Compound  Space group  System  Method  Remark  Result
ML molybdenum disulfide contacted by titanium(11-20)  -  -  ML-r2SCAN+rVV10  -  unrelaxed work of adhesion 4.64 J/m^2
trinickel silicide (110)/nickel monoboride (111) interface  -  -  ML-r2SCAN+rVV10  this method failed a lab check  W_sep 4.34 J/m^2
amorphous Hf28W26Ta26Zr20 oxide  -  -  ML-r2SCAN+rVV10  a learned potential made the glass  Young's modulus (Y) 82 GPa
ordered Sc0.75Al0.25N(100) slab  Pmn2_1  -  ML-DFT-r2SCAN  -  surface formation energy 1.64 J/m^2
F6FrKLiTl  F-43m  -  ML-r2SCAN, quasi-harmonic to first order  -  mean linear thermal expansion coefficient at 300 K from r2SCAN 34.5 ×10⁻⁶ K⁻¹
Pd3B contact to InGaAs2(001)  -  -  ML-DFT-r2SCAN  -  interface energy E_int 0.46 J/m^2
PdCoSi2O6  C2/c  -  ML-r2SCAN+U and HSE06  -  ε_∞ 3.62
Ag4Sb3S8  R-3m  (11-23) surface  ML-DFT-r2SCAN  -  work function φ 5.20 eV
glassy Si0.78Al0.14Mg0.08O1.85  -  -  an ML model of a learned potential  -  mass density (ρ) 2.28 g/cc
LaAl0.75Sc0.25O3–Na0.5Ag0.5TaO3 heterointerface, coherently strained to (001)-oriented SrTiO3  -  -  an ML model of a dielectric-dependent hybrid + spin-orbit coupling  this method failed a lab check  CBO (Na0.5Ag0.5TaO3 − LaAl0.75Sc0.25O3) -2.09 eV
Se3Tl(310) slab  Im-3m  -  ML-r2SCAN+rVV10  -  surface formation energy 0.28 J/m^2
AgAlTi2O6  P-3m1  (01-11) surface, from the bulk band edges  ML-DFT-r2SCAN  -  VBM depth below vacuum 6.33 eV
K2CaMg2Se4  C2/m  -  ML-r2SCAN+rVV10  -  estimated energy gap 2.89 eV
AlC4Ti2W2Zr(10-13) slab  P6_3/mmc  -  ML-DFT-r2SCAN  -  work function φ 3.89 eV
F2MoO3Zn  Cmcm  Li dopant on a Zn site (Li_Zn), in the growth that favours it most  ML-r2SCAN with HSE06 band edges  further charges may be stable  defect formation energy E^f for a mid-gap Fermi level 0.87 eV
Au3CrPtRh11  Pmm2  -  ML-DFT-r2SCAN  -  E_f 0.02 eV/atom
Be2Cu2GeO5  P2_1/m  As dopant on a Ge site (As_Ge)  ML-r2SCAN with HSE06 band edges  further charges may be stable  (0/+1) CTL above the VBM 1.26 eV
CsNaSe  P4/nmm  -  ML-DFT-r2SCAN  -  estimated energy gap 2.73 eV
scheelite-type calcium tungstate (001) with an aluminum(001) overlayer  -  -  ML-r2SCAN+rVV10 with HSE06 band edges  -  barrier height Φ_Bn 0.77 eV
AsCoLa2N3Ti  P4/nmm  -  ML-DFT-HSE06  -  estimated energy gap 0.00 eV
olivine-type GeMg2Se4  -  Fe dopant on a Mg site (Fe_Mg), in the growth that favours it most  ML-r2SCAN with HSE06 band edges  further charges may be stable  defect formation energy E^f for a mid-gap Fermi level 0.27 eV
monolayer MoSSe (Se side down) on Ru(10-10)  -  -  ML-r2SCAN+rVV10 with HSE06 band edges  this method failed a lab check  barrier height Φ_Bn 0.96 eV
Rh2Sn contact to Ga2AsP(110)  -  -  ML-DFT-r2SCAN  -  interface energy E_int 0.41 J/m^2
melt-quenched amorphous In0.62Sb0.18Na0.11Sn0.09  -  -  ML-r2SCAN+rVV10  a learned potential made the glass  energy of formation 0.00 eV/atom